Br2Cl4K2Os (C2/m) / ML-r2SCAN, of the electrons alone, at long wavelengths / refr. index 1.94
C2Cr3F7O3V (R3) / ML-HSE06 hybrid DFT / refr. index 1.645